Within ML-r2SCAN+U, of the electrons alone, at long wavelengths, Zr16ReMo7O48 in P21/m is found to have a n_max − n_min of 0.144.